| compound | symmetry | method | longitudinal sound velocity [km/s] |
|---|---|---|---|
| BaSrSiGe | C2/m | ML-r2SCAN | 3.9 |
| Zr₄Fe₂In₄Sn | P2/m | ML-r2SCAN | 4.6 |
| Ta₂TiAl₅In₁₀ | P6₃22 | ML-r2SCAN | 4.3 |
| YRhP | Pnma | ML-r2SCAN | 5.8 |
| Sc₂Cu₂O₅ | C2/m | ML-r2SCAN | 6.6 |
| Tb₈In₂Sb₆Se₉ | Cmcm | ML-r2SCAN+rVV10 | 3.8 |
| SrYO2F | P21/m | ML-r2SCAN | 5.3 |
| AlZnVO₅ | P1̄ | ML-r2SCAN | 6.9 |
| TaTi₇ | R3m | ML-r2SCAN | 5.4 |
| Na₃Al₃O₄(OH)₄ | Cc | ML-r2SCAN | 6.2 |
| Mg5Ga3SiO9F5 | Pnma | ML-r2SCAN | 7.8 |
| Ba₂MnS₄ | I4/mmm | ML-r2SCAN+rVV10 | 4.5 |
| Mg₂Co₃Ni₃ | Pmmm | ML-r2SCAN | 5.7 |
| LaCa₂In₂Ge | Cmcm | ML-r2SCAN | 4.2 |
| Sc₅ZrZn₄ | P2/m | ML-r2SCAN | 5.3 |
| La₂RuPt₃Sn₄ | P4̄m2 | ML-r2SCAN | 4.0 |
| Ba3ScZn3Fe2Pt11 | P4/mmm | ML-r2SCAN | 3.7 |
| Ba4O3Se | Pmmm | ML-r2SCAN+rVV10 | 4.1 |
| LaPo₂ | I4/mcm | ML-r2SCAN+rVV10 | 2.9 |
| Ta₆V₆Co₅N₅ | Imm2 | ML-r2SCAN | 6.2 |
| GaH₂Br₅ | P1 | ML-r2SCAN+rVV10 | 2.1 |
| Ba₂Rh₃NbTa₄ | P4̄m2 | ML-r2SCAN | 3.6 |
| MnTi₂(AcO₄)₃ | R3̄c | ML-r2SCAN+U | 5.9 |
| SiCo5Al6 | Cmmm | ML-r2SCAN | 7.6 |
| Zr₈N₅ | P4₃32 | ML-r2SCAN | 6.8 |
| AgPd₅Si | P4/mmm | ML-r2SCAN | 4.7 |
| BaIr₂P | R3̄m | ML-r2SCAN | 4.1 |
| Hg₃Pb | R3̄m | ML-r2SCAN | 2.1 |
| In₂P₁₄H₆PbO₂₂ | Ama2 | ML-r2SCAN | 3.7 |
| Sr₄Ni₃Ga | Fm3̄m | ML-r2SCAN | 3.4 |
| NaTlCuBr₃ | P2/c | ML-r2SCAN+rVV10 | 2.5 |
| Sc4BiSe3 | I4/mmm | ML-r2SCAN+rVV10 | 4.8 |